Machine-learning estimates, not calculations

At the ML-predicted HSE06 level, aluminum replacing a lanthanum atom paired with titanium substituting for lanthanum in hexagonal La2O3 shows a binding energy (positive if they attract) (Al_La(0) + Ti_La(+1) → Al_La–Ti_La(+1)) of 0.31 eV.